Au3Ba4Ge [Pmm2] / ML-r²SCAN / estimated band gap: 0.00 eV
Bi2Al2In7 [C2/m] / ML-r²SCAN / estimated band gap: 0.00 eV